Machine-learning estimates, not calculations

ML-predicted r2SCAN+rVV10 run on Cs(100) [Im-3m]/NiB(110) [Cmcm] interface finished: work of separation W_sep = 0.99 J/m2
ML-predicted r2SCAN+rVV10 run on R3m KNO3(11-20) on Fm-3m Na2Se(111) finished: work of separation W_sep = 0.33 J/m2
ML-predicted r2SCAN+rVV10 run on Ir2Si(001) [Pnma]/NbPd3(001) [I4/mmm] interface finished: work of separation W_sep = 4.6 J/m2
ML-predicted r2SCAN+rVV10 run on Ni3Si(100) [Pm-3m]/NbP(001) [I4_1md] interface finished: work of separation W_sep = 5.22 J/m2
ML-predicted r2SCAN+rVV10 run on AlP(110) [F-43m]/BiOI(001) [P4/nmm] interface finished: work of separation W_sep = 0.18 J/m2
ML-predicted r2SCAN+rVV10 run on BaPd(010) [Cmcm]/Sr3BiN(110) [Pm-3m] interface (remark: this method failed a lab check: work of separation) finished: work of separation W_sep = 0.65 J/m2
ML-predicted r2SCAN+rVV10 run on TaN(100) [Fm-3m]/AgGaSe2(101) [I-42d] interface (remark: this method failed a lab check: work of separation) finished: work of separation W_sep = 1.27 J/m2
ML-predicted r2SCAN+rVV10 run on B6As(0001) [R-3m]/Ge(111) [Fd-3m] interface finished: work of separation W_sep = 2.49 J/m2
ML-predicted r2SCAN+rVV10 run on Nb(111) [Im-3m]/SrIn2P2(0001) [P6_3/mmc] interface (remark: this method failed a lab check: work of separation) finished: work of separation W_sep = 2.91 J/m2
ML-predicted r2SCAN+rVV10 run on Hf2Si(001) [I4/mcm]/V3Ge(100) [Pm-3n] interface finished: work of separation W_sep = 4.43 J/m2
ML-predicted r2SCAN+rVV10 run on Mg(0001) on ScB2(10−11) (aluminium diboride structure) (remark: this method has passed no lab check, and failed one on pairs that react) finished: work of separation W_sep = 1.77 J/m2
ML-predicted r2SCAN+rVV10 run on Ce(001) in contact with RhSi(110) (FeSi structure) (remark: this method has passed no lab check, and failed one on pairs that react) finished: work of separation W_sep = 3.09 J/m2
ML-predicted r2SCAN+rVV10 run on TiGe2(111) [Fddd]/Pt(100) [Fm-3m] interface finished: work of separation W_sep = 3.87 J/m2
ML-predicted r2SCAN+rVV10 run on Na(110) [Im-3m]/CuInSe2(110) [I-42d] interface (remark: this method failed a lab check: work of separation) finished: work of separation W_sep = 1.23 J/m2
ML-predicted r2SCAN+rVV10 run on P-3m1 Co2AlSi2(01-11) on P63/mmc K3As(0001) (remark: this method failed a lab check: work of separation) finished: work of separation W_sep = 0.75 J/m2
ML-predicted r2SCAN+rVV10 run on Ta2Ni(110) [I4/mcm]/NiS(10-11) [R3m] interface finished: work of separation W_sep = 3.93 J/m2
ML-predicted r2SCAN+rVV10 run on PrCd(111) [Pm-3m]/MgAu(100) [Pm-3m] interface finished: work of separation W_sep = 2.34 J/m2
ML-predicted r2SCAN+rVV10 run on Ra(100) [Im-3m]/TaON(100) [P2_1/c] interface (remark: this method failed a lab check: work of separation) finished: work of separation W_sep = 1.48 J/m2
ML-predicted r2SCAN+rVV10 run on Hf2Ge(211) [I4/mcm]/HfSi2(021) [Cmcm] interface finished: work of separation W_sep = 3.17 J/m2
ML-predicted r2SCAN+rVV10 run on CuAu(101) in contact with ZrSi(210) (FeB structure) (remark: this method has passed no lab check, and failed one on pairs that react) finished: work of separation W_sep = 2.8 J/m2
ML-predicted r2SCAN+rVV10 run on Y(0001) in contact with Ti-ended Ti3AlC2(0001) (312 MAX structure) (remark: this method has passed no lab check, and failed one on pairs that react) finished: work of separation W_sep = 3.04 J/m2
ML-predicted r2SCAN+rVV10 run on InTe(100) [Fm-3m]/PtSe2(0001) [P-3m1] interface finished: work of separation W_sep = 0.43 J/m2
ML-predicted r2SCAN+rVV10 run on V3Sn(110) [Pm-3n]/Cu3Al(100) [Pmmn] interface finished: work of separation W_sep = 3.97 J/m2
ML-predicted r2SCAN+rVV10 run on In(101) in contact with LaScO3(001) (orthorhombic perovskite structure) (remark: this method failed a lab check: a work of adhesion's change between two substrates) finished: work of separation W_sep = 0.75 J/m2